Estimates, from a fitted model

Columns: ML-estimated refractive index; ML-estimated highest Raman-active frequency [cm-1]; ML-estimated average volume per atom [Å³]; ML-estimated fundamental band gap [eV]; ML-estimated formation enthalpy [eV/atom]
BaLi5Er3S2O14 = 1.7 1100 11.8 6.39 -2.83
ZnPtO3 = 2.6 630 10.7 2.07 -1.08
KLi3SeO5 = 1.6 880 12.5 5.00 -1.88
Ba4ZnF10 = 1.5 420 16.7 8.38 -3.87
P2_1/c Na5ZrP3 = 2.8 340 23 1.50 -0.73
Mn0.98Fe0.01Sn0.97Sc0.04B1.9La0.1O6 = 1.8 1200 10.4 3.32 -2.41
CdHgIO = 2.4 500 24 2.32 -0.70
Ti0.89Fe1.11O3 = 2.5 690 10.5 1.46 -2.49